Properties predicted by machine learning for materials that may not exist (not first-principles results).

[ML-r²SCAN+rVV10] Ca2Sc2Ge2O (I4/mmm, tetragonal): Poisson's coefficient ν = 0.198